Estimates for ideal, clean interfaces

Compound & Method & Remark & Work of separation [J/m²] \\
\hline
MgCu2(111)/YB2(10-11) interface & ML-predicted r²SCAN+rVV10 & - & 2.88 \\
TiIr3(111)/PbSb2O6(11-20) interface & ML-predicted r²SCAN+rVV10 & this method failed a lab check: work of separation & 2.6 \\
Ca(111) on N-terminated TaN(10−12) (tungsten carbide structure) & ML-predicted r²SCAN+rVV10 & this method has passed no lab check, and failed one on pairs that react & 2.7 \\
TiRe(100)/VP(10-10) interface & ML-predicted r²SCAN+rVV10 & - & 4.59 \\